Predictions of a model fitted to DFT for possibly hypothetical materials

When the a-SiO2/a-HfO2 interface with Sn–Eu oxide interlayer (cation ratio 75:25) is calculated with ML-r2SCAN (remark: a learned potential made the glass; this method failed a lab check; the HfO2 is largely crystalline), the threshold shift is -0.12 V. We ran ML-r2SCAN on the a-SiO2/a-HfO2 interface with Ag–Li oxide interlayer (cation ratio 75:25) (remark: a learned potential made the glass; this method failed a lab check; the HfO2 is largely crystalline) and found that its threshold shift is -0.98 V. We ran ML-r2SCAN on the a-SiO2/a-HfO2 interface with Cs–Na oxide interlayer (cation ratio 75:25) (remark: a learned potential made the glass; this method failed a lab check; the HfO2 is largely crystalline) and found that its threshold shift is -2.17 V. When the a-SiO2/a-HfO2 interface with Nd–Ti oxide interlayer (cation ratio 50:50) is calculated with ML-r2SCAN (remark: a learned potential made the glass; this method failed a lab check; the HfO2 is largely crystalline), the threshold shift is -0.30 V. We ran ML-r2SCAN on amorphous SiO2/HfO2 with an oxide layer of 75% V and 25% Ce (remark: a learned potential made the glass; this method failed a lab check; the HfO2 is largely crystalline) and found that its threshold shift is -0.36 V. We ran ML-r2SCAN on the a-SiO2/a-HfO2 interface with Tm–Mg oxide interlayer (cation ratio 75:25) (remark: a learned potential made the glass; this method failed a lab check; the HfO2 is largely crystalline) and found that its threshold shift is -0.27 V. We ran ML-r2SCAN on the a-SiO2/a-HfO2 interface with Y–Na oxide interlayer (cation ratio 75:25) (remark: a learned potential made the glass; this method failed a lab check; the HfO2 is largely crystalline) and found that its threshold shift is -0.82 V. We ran ML-r2SCAN on amorphous SiO2/HfO2 with an oxide layer of Na (remark: a learned potential made the glass; this method failed a lab check; the HfO2 is largely crystalline) and found that its threshold shift is -1.63 V. We ran ML-r2SCAN on amorphous SiO2/HfO2 with an oxide layer of Sc, at 3.6×10¹⁴ cations/cm² (remark: a learned potential made the glass; this method failed a lab check; the HfO2 is largely crystalline) and found that its threshold shift is -0.12 V. We ran ML-r2SCAN on amorphous SiO2/HfO2 with an oxide layer of 75% Sc and 25% Ge (remark: a learned potential made the glass; this method failed a lab check; the HfO2 is largely crystalline) and found that its threshold shift is -0.12 V. When the a-SiO2/a-HfO2 interface with Ta–Ca oxide interlayer (cation ratio 75:25) is calculated with ML-r2SCAN (remark: a learned potential made the glass; this method failed a lab check; the HfO2 is largely crystalline), the threshold shift is -0.32 V. When the a-SiO2/a-HfO2 interface with Ac–Y oxide interlayer (cation ratio 50:50) is calculated with ML-r2SCAN (remark: a learned potential made the glass; this method failed a lab check; the HfO2 is largely crystalline), the threshold shift is -0.52 V. We ran ML-r2SCAN on the a-SiO2/a-HfO2 interface with Na–Sm oxide interlayer (cation ratio 75:25) (remark: a learned potential made the glass; this method failed a lab check; the HfO2 is largely crystalline) and found that its threshold shift is -1.36 V. We ran ML-r2SCAN on amorphous SiO2/HfO2 with an oxide layer of 50% Gd and 50% Sn (remark: a learned potential made the glass; this method failed a lab check; the HfO2 is largely crystalline) and found that its threshold shift is -0.23 V. We ran ML-r2SCAN on the a-SiO2/a-HfO2 interface with Dy–Li oxide interlayer (cation ratio 75:25) (remark: a learned potential made the glass; this method failed a lab check; the HfO2 is largely crystalline) and found that its threshold shift is -0.57 V. When an amorphous SiO2/HfO2 stack with an oxide layer whose cations are 50% beryllium and 50% holmium at a combined areal density of 10.9×10¹⁴ cm⁻² is calculated with ML-r2SCAN (remark: a learned potential made the glass; this method failed a lab check; the HfO2 is largely crystalline), the threshold shift is -0.18 V.